# Properties predicted by machine learning for possibly hypothetical materials (not first-principles results)

* CdTe(001) with a Hf5Si3 overlayer: ML-r2SCAN interfacial energy γ 0.5 J/m2
* H-terminated diamond(110) with a NbIr overlayer: ML-r2SCAN interfacial energy γ 1.6 J/m2
* AlGaSb2(110) with a Nb3Os overlayer: ML-r2SCAN interfacial energy γ 0.8 J/m2
* LaH2 on AlGaAs2(001): ML-r2SCAN interfacial energy γ -0.8 J/m2
* GaAs(001) with a TiIr overlayer: ML-r2SCAN interfacial energy γ 0.8 J/m2
* CoSi2 on 3C-SiC(001): ML-r2SCAN interfacial energy γ 2.0 J/m2
* NbNi3 on GaN(0001): ML-r2SCAN interfacial energy γ 1.9 J/m2
* GaSb(001) with a Pt2Sn3 overlayer: ML-r2SCAN interfacial energy γ 0.5 J/m2
* Cd2SeTe(001) with an ErPt3 overlayer: ML-r2SCAN interfacial energy γ 0.5 J/m2
* ZnS(001) with a TiN overlayer: ML-r2SCAN interfacial energy γ 1.2 J/m2
* Ti3Ir on AlGaSb2(001): ML-r2SCAN interfacial energy γ 0.4 J/m2
* Si(001) with a Rh2P overlayer: ML-r2SCAN interfacial energy γ 0.3 J/m2
* 4H-SiC(0001) with an ErGa3 overlayer: ML-r2SCAN interfacial energy γ 1.4 J/m2
* GaAs(110) with a V3Sb overlayer: ML-r2SCAN interfacial energy γ 1.0 J/m2
* diamond(110) with a VP overlayer: ML-r2SCAN interfacial energy γ 4.1 J/m2
* InGaAs2(001) with a Ta3B4 overlayer: ML-r2SCAN interfacial energy γ 1.7 J/m2